Task: estimate the ML-r2SCAN+U+rVV10 result for Rb4Mn3Fe2Ag4Cl20 (C2/m).
Answer: valence-band hole effective mass 2.33 mₑ

Task: estimate the ML-DFT (r2SCAN) result for ordered ZnTe<sub>0.5</sub>Se<sub>0.5</sub> (No. 122).
Answer: valence-band hole effective mass 0.57 mₑ

Q: What does ML-DFT (r2SCAN) give for Li<sub>2</sub>ZnN<sub>2</sub>H<sub>2</sub> (No. 60)?
A: The valence-band hole effective mass is 1.22 mₑ.

Task: estimate the ML-DFT (r2SCAN) result for Y<sub>3</sub>W(PO<sub>4</sub>)<sub>4</sub> (No. 1).
Answer: valence-band hole effective mass 25.9 mₑ

Q: What does ML-r2SCAN+rVV10 give for C6H10GdN3O11P2 (C2/c)?
A: The valence-band hole effective mass is 12.0 mₑ.

Q: What does ML-DFT (r2SCAN) give for Rb2Hg(CO3)2 (R-3)?
A: The valence-band hole effective mass is 3.6 mₑ.

Q: What does ML-DFT (r2SCAN) give for Y<sub>2</sub>GeAs<sub>2</sub>P<sub>2</sub>O<sub>15</sub> (No. 15)?
A: The valence-band hole effective mass is 6.9 mₑ.

Task: estimate the ML-DFT (r2SCAN) result for KTeOF<sub>3</sub> (No. 4).
Answer: valence-band hole effective mass 11.0 mₑ

Task: estimate the ML-DFT (r2SCAN) result for K<sub>2</sub>ThGa<sub>3</sub>Cl<sub>15</sub> (No. 166).
Answer: valence-band hole effective mass 10.7 mₑ

Task: estimate the ML-r2SCAN+rVV10, averaged at 300 K result for RaSmCdPSe2 (Cmcm).
Answer: average hole effective mass 0.61 mₑ

Task: estimate the ML-DFT (r2SCAN) result for ZnPbCdO<sub>2</sub>Cl<sub>2</sub> (No. 8).
Answer: valence-band hole effective mass 1.82 mₑ

Task: estimate the ML-DFT (r2SCAN) result for BeTaBO<sub>5</sub> (No. 129).
Answer: valence-band hole effective mass 1.66 mₑ

Task: estimate the ML-DFT (r2SCAN) result for SrNb<sub>2</sub>V<sub>2</sub>O<sub>11</sub> (No. 166).
Answer: valence-band hole effective mass 2.40 mₑ

Q: What does ML-r2SCAN+rVV10 give for CsYSe<sub>2</sub> (No. 194)?
A: The valence-band hole effective mass is 0.90 mₑ.

Task: estimate the ML-DFT (r2SCAN) result for Sr<sub>6</sub>PN<sub>2</sub>F<sub>3</sub> (No. 12).
Answer: valence-band hole effective mass 7.0 mₑ

Q: What does ML-r2SCAN+rVV10 give for Al<sub>4</sub>In<sub>2</sub>GeH<sub>17</sub>Se<sub>3</sub>N<sub>3</sub> (No. 2)?
A: The valence-band hole effective mass is 3.3 mₑ.

Task: estimate the ML-r2SCAN+rVV10 result for Cs<sub>2</sub>MgSc<sub>2</sub>Te<sub>2</sub>S<sub>3</sub> (No. 72).
Answer: valence-band hole effective mass 0.72 mₑ

Task: estimate the ML-DFT (r2SCAN) result for Na<sub>3</sub>Sr<sub>2</sub>Sc<sub>3</sub>F<sub>16</sub> (No. 225).
Answer: valence-band hole effective mass 10.2 mₑ

Q: What does ML-r2SCAN+U give for MnGa<sub>2</sub>Cl<sub>8</sub> (No. 7)?
A: The valence-band hole effective mass is 17.8 mₑ.

Task: estimate the ML-DFT (r2SCAN) result for MnCr4Cd9Hg2S18 (Cmc21).
Answer: valence-band hole effective mass 3.7 mₑ

Q: What does ML-r2SCAN+U+rVV10 give for K<sub>2</sub>TeBr<sub>2</sub>F<sub>4</sub> (No. 139)?
A: The valence-band hole effective mass is 1.65 mₑ.

Q: What does ML-r2SCAN+rVV10 give for Zn4H11WO4 (Pca21)?
A: The valence-band hole effective mass is 5.9 mₑ.

Q: What does ML-r2SCAN+rVV10 give for RuS2Cl8 (P21/c)?
A: The valence-band hole effective mass is 11.6 mₑ.

Task: estimate the ML-DFT (r2SCAN) result for Cs<sub>2</sub>H<sub>2</sub>As<sub>2</sub>O<sub>7</sub> (No. 15).
Answer: valence-band hole effective mass 19.8 mₑ